Crystal, Space group, Functional, E_vac − EF [eV]
(10-1) Cu4Si3 surface, C2/c, ML-r2SCAN, 4.64